Approximate values from a learned model for possibly hypothetical materials (not calculations).

With ML-r²SCAN with HSE06's shift, we obtain for non-crystalline Sc<sub>2</sub>O<sub>3</sub>/Li<sub>2</sub>O-doped SiO<sub>2</sub> (7.3 mol% Sc<sub>2</sub>O<sub>3</sub> and 5.6 mol% Li<sub>2</sub>O) (remark: a learned potential made the glass; this method failed a lab check) a predicted E<sub>Tauc</sub> of 6.45 eV.
With ML-r²SCAN with HSE06's shift, we obtain for non-crystalline Nb<sub>2</sub>O<sub>5</sub>/Al<sub>2</sub>O<sub>3</sub>-doped HfO<sub>2</sub> (8.9 mol% Nb<sub>2</sub>O<sub>5</sub> and 2.8 mol% Al<sub>2</sub>O<sub>3</sub>) (remark: a learned potential made the glass; this method failed a lab check) a predicted E<sub>Tauc</sub> of 4.42 eV.
Calculations on non-crystalline ZnO-doped ZrO<sub>2</sub> (10 mol% ZnO) with ML-r²SCAN with HSE06's shift (remark: a learned potential made the glass; this method failed a lab check) yield a predicted E<sub>Tauc</sub> of 5.07 eV.
Calculations on non-crystalline ZrO<sub>2</sub>-Ta<sub>2</sub>O<sub>5</sub>-Al<sub>2</sub>O<sub>3</sub> (molar ratio 78.8:17:4.2) with ML-r²SCAN with HSE06's shift (remark: a learned potential made the glass; this method failed a lab check) yield a predicted E<sub>Tauc</sub> of 4.91 eV.
Calculations on amorphous Si74Y15Co11 oxide with ML-r²SCAN with HSE06's shift (remark: a learned potential made the glass; this method failed a lab check) yield a predicted E<sub>Tauc</sub> of 5.22 eV.
With ML-r²SCAN with HSE06's shift, we obtain for amorphous Ta79C21 oxide (remark: a learned potential made the glass; this method failed a lab check) a predicted E<sub>Tauc</sub> of 4.68 eV.
With ML-r²SCAN with HSE06's shift, we obtain for non-crystalline As<sub>25</sub>Te<sub>75</sub> (remark: a learned potential made the glass; this method failed a lab check) a predicted E<sub>Tauc</sub> of 0.62 eV.
With ML-r²SCAN with HSE06's shift, we obtain for amorphous Si77B23 oxynitride with 49% N (remark: a learned potential made the glass; this method failed a lab check) a predicted E<sub>Tauc</sub> of 5.07 eV.
With ML-r²SCAN with HSE06's shift, we obtain for non-crystalline CaO-SiO<sub>2</sub>-B<sub>2</sub>O<sub>3</sub> (molar ratio 61.3:31.2:7.5) (remark: a learned potential made the glass; this method failed a lab check) a predicted E<sub>Tauc</sub> of 6.03 eV.
With ML-r²SCAN with HSE06's shift, we obtain for amorphous Mg43Zr35Hf22 oxide (remark: a learned potential made the glass; this method failed a lab check) a predicted E<sub>Tauc</sub> of 5.39 eV.
With ML-r²SCAN with HSE06's shift, we obtain for non-crystalline Hf<sub>0.79</sub>Mg<sub>0.21</sub>O<sub>0.9</sub>N<sub>0.6</sub> (remark: a learned potential made the glass; this method failed a lab check) a predicted E<sub>Tauc</sub> of 3.50 eV.
Calculations on non-crystalline S<sub>72</sub>Sb<sub>22</sub>Ge<sub>6</sub> with ML-r²SCAN with HSE06's shift (remark: a learned potential made the glass; this method failed a lab check) yield a predicted E<sub>Tauc</sub> of 1.93 eV.
Calculations on non-crystalline Si<sub>0.5</sub>Al<sub>0.5</sub>O<sub>1.36</sub>N<sub>0.26</sub> with ML-r²SCAN with HSE06's shift (remark: a learned potential made the glass; this method failed a lab check) yield a predicted E<sub>Tauc</sub> of 5.74 eV.
With ML-r²SCAN with HSE06's shift, we obtain for amorphous Zr64Mo36 oxynitride with 69% N (remark: a learned potential made the glass; this method failed a lab check) a predicted E<sub>Tauc</sub> of 2.72 eV.
Calculations on amorphous In60Si20Al20 oxide with ML-r²SCAN with HSE06's shift (remark: a learned potential made the glass; this method failed a lab check) yield a predicted E<sub>Tauc</sub> of 3.05 eV.
Calculations on non-crystalline Hf<sub>0.73</sub>Zr<sub>0.27</sub>O<sub>0.8</sub>N<sub>0.8</sub> with ML-r²SCAN with HSE06's shift (remark: a learned potential made the glass; this method failed a lab check) yield a predicted E<sub>Tauc</sub> of 3.11 eV.